Cs2NaAlBr6 [P-3m1, No. 164] was studied in ML-HSE06, where its optical dielectric constant equals 2.90.

Within ML-r²SCAN, crystalline Zr3WN4 on amorphous HfO2 with 4.5 O/nm² between them (remark: a learned potential made the glass; this method failed a lab check) is found to have a gate electrode EWF of 4.21 eV.

NaBe3(HAsO4)2(AsO4) [C2/c, No. 15] was studied in ML-HSE06, on the structure from r²SCANh, where its ion-clamped dielectric constant from the HSE06 hybrid functional equals 2.61.

CdTe (111)B [F-43m] with a NaScO2 (0001) [R-3m] overlayer was studied in ML-r²SCAN+rVV10 with HSE06 band edges, where its ΔE_v (film relative to the substrate) equals -1.27 eV.

a-SiO2-SrO-La2O3 (molar ratio 67.4:25.7:7) was studied in ML-HSE06 (remark: a learned potential made the glass), where its estimated band gap E_g including band-tail states equals 5.60 eV.

Within ML-r²SCAN+rVV10, ScCo2N3 [C2/c, No. 15] is found to have a formation enthalpy of -0.58 eV atom⁻¹.

monolayer Sb2Te3 on TiTe2 was studied in ML-r²SCAN+rVV10, where its unrelaxed W_sep equals 0.26 J m-2.

The (001) surface of Al3Sn2 [Pnma] was studied in ML-r²SCAN, where its specific surface energy equals 0.59 J m-2.

HoGeF7 [P2_1/c, No. 14] was studied in ML-HSE06 (remark: 4f levels left out), where its estimated E_g equals 8.66 eV.

Within ML-r²SCAN, Ba3Pd2Sn7 [Cmmm] is found to have a bulk modulus B of 51.3 GPa.

Within ML-r²SCAN+rVV10 with HSE06 band edges, VFeSb (110) [F-43m] with a Si3N4 (10-10) [P6_3/m] overlayer is found to have a ΔE_v (film relative to the substrate) of -1.53 eV.

Within ML-r²SCAN+U, TiVO4 [Pc, No. 7] is found to have a bulk modulus B of 213 GPa.